Q: What does ML-r²SCAN give for amorphous Al47Ta27Si26 oxide (remark: a learned potential made the glass)?
A: The estimated band gap E$_g$ including band-tail states is 3.81 eV.

Task: estimate the ML-r²SCAN result for Y$_{0.6}$Mg$_{0.4}$O$_{1.3}$ glass (remark: a learned potential made the glass).
Answer: estimated band gap E$_g$ including band-tail states 3.77 eV